Machine-learning estimates, not calculations

ML-r²SCAN+rVV10 predicts that Ta2GaC(0001) (P6_3/mmc) on top of Li(100) (Im-3m) has a work of separation W_sep of 2.39 J/m^2.
ML-r²SCAN+rVV10 gives CaAg(111) (Cmcm) on top of BaSi2O5(100) (Pnma) (remark: this method failed a lab check: work of separation) a work of separation W_sep of 0.85 J/m^2.
ML-r²SCAN+rVV10 gives P4/mmm TiAlN2(110) [rock salt (100)] on Im-3m Ir3Ge7(110) a work of separation W_sep of 1.6 J/m^2.
ML-r²SCAN+rVV10 predicts that HfRu(110) (Pm-3m) on top of Mg2Si(111) (Fm-3m) (remark: this method failed a lab check: work of separation) has a work of separation W_sep of 1.85 J/m^2.
ML-r²SCAN+rVV10 predicts that Hf5Al3N(10-11) (P6_3/mcm) on top of MoTe2(001) (P2_1/m) has a work of separation W_sep of 1.43 J/m^2.
ML-r²SCAN+rVV10 gives CuI(110) (F-43m) on top of TaRuSb(110) (F-43m) a work of separation W_sep of 1.55 J/m^2.
ML-r²SCAN+rVV10 predicts that R-3m PdCoO2(01-12) on P63mc InN(11-20) (remark: this method failed a lab check: work of separation) has a work of separation W_sep of 1.73 J/m^2.
ML-r²SCAN+rVV10 gives ZrSi(001) (Cmcm) on top of Mo(111) (Im-3m) a work of separation W_sep of 3.45 J/m^2.
ML-r²SCAN+rVV10 gives HfRu(110) (Pm-3m) on top of Ni3B(010) (Pnma) a work of separation W_sep of 4.82 J/m^2.
ML-r²SCAN+rVV10 gives Ba(110) on Y2Si2O7(111) (thortveitite structure) (remark: this method failed a lab check: a work of adhesion's change between two substrates) a work of separation W_sep of 0.94 J/m^2.
ML-r²SCAN+rVV10 predicts that Pm-3m ZrRu(111) on Fm-3m ZrC(100) has a work of separation W_sep of 3.05 J/m^2.
ML-r²SCAN+rVV10 predicts that Nb3Pt(111) (Pm-3n) on top of KLaO2(0001) (R-3m) (remark: this method failed a lab check: work of separation) has a work of separation W_sep of 0.66 J/m^2.
ML-r²SCAN+rVV10 gives SrSn(111) (Cmcm) on top of NbN(100) (Fm-3m) a work of separation W_sep of 1.11 J/m^2.
ML-r²SCAN+rVV10 gives MgGeO3(110) (C2/c) on top of SrIn2O4(101) (Pnma) a work of separation W_sep of 0.89 J/m^2.
ML-r²SCAN+rVV10 gives WSi2(110) (I4/mmm) on top of NbN(100) (Fm-3m) a work of separation W_sep of 2.79 J/m^2.
ML-r²SCAN+rVV10 predicts that Au(110) (Fm-3m) on top of ZnGa2O4(100) (Fd-3m) (remark: this method failed a lab check: work of separation) has a work of separation W_sep of 1.08 J/m^2.
ML-r²SCAN+rVV10 predicts that YbIn(110) (Pm-3m) on top of NiSi(111) (Pnma) has a work of separation W_sep of 2.71 J/m^2.
ML-r²SCAN+rVV10 predicts that Gd2BiO2(101) (I4/mmm) on top of Pt2Si(100) (I4/mmm) has a work of separation W_sep of 1.55 J/m^2.
ML-r²SCAN+rVV10 gives CsPbBr3(110) (Pm-3m) on top of SrIn2O4(001) (Pnma) a work of separation W_sep of 0.8 J/m^2.
ML-r²SCAN+rVV10 predicts that FeS2(100) (Pa-3) on top of HfSe3(001) (P2_1/m) has a work of separation W_sep of 0.35 J/m^2.
ML-r²SCAN+rVV10 gives ZnIn2Se4(001) (I-4) on top of FeP2(101) (Pnnm) a work of separation W_sep of 1.17 J/m^2.
ML-r²SCAN+rVV10 predicts that Pm-3m CsPbBr3(100) on C2/c Ba2ZnO3(001) has a work of separation W_sep of 1.12 J/m^2.
ML-r²SCAN+rVV10 predicts that Fm-3m Ba2MgWO6(110) on R3m BaTiO3(11-20) has a work of separation W_sep of 0.94 J/m^2.
ML-r²SCAN+rVV10 gives Pt3Sn(111) bonded to Ta-terminated tungsten carbide-structured TaN(10−11) (remark: this method has passed no lab check, and failed one on pairs that react) a work of separation W_sep of 4.35 J/m^2.